* monoclinic Sn3Th4GeN8 in C2: ML-r2SCAN + SOC r2SCAN gap with the coupling 0.7 eV
* CdAl2Te2S2 in C2: ML-r2SCAN + SOC r2SCAN gap with the coupling 2.2 eV
* KCaBiO4 in I4mm: ML-r2SCAN + SOC r2SCAN gap with the coupling 1.7 eV
* monoclinic C10H10N2As2S in Cc: ML-r2SCAN + SOC r2SCAN gap with the coupling 2.9 eV